(110)-oriented U3CdRb4O12 surface [Im-3m, no. 229], from the bulk band edges | ML-hybrid DFT (HSE06) | ionization energy 6.83 eV